Rough figures, taken from calculations and perturbed at random

monoclinic HfO2, O_i defect paired with Ti occupying one Hf site at nearest-neighbour distance | approximate HSE06 | binding energy (positive if they attract) (between neutral defects): 0.09 eV